Surrogate-model predictions

low-BaSi2O5(100) covered by orthorhombic NbB(001); ML-estimated r2SCAN+rVV10 (remark: this method failed a lab check: work of separation); work of separation W_sep 0.75 J m-2
cubic AgCl(100) covered by fcc Cu(100); ML-estimated r2SCAN+rVV10 (remark: this method failed a lab check: work of separation); work of separation W_sep 1.27 J m-2
tetragonal BaZrN2(001) covered by trigonal Ta2C(01-11); ML-estimated r2SCAN+rVV10 (remark: this method failed a lab check: work of separation); work of separation W_sep 1.15 J m-2
orthorhombic CaCl2(100) covered by tetragonal AcOCl(001); ML-estimated r2SCAN+rVV10; work of separation W_sep 0.51 J m-2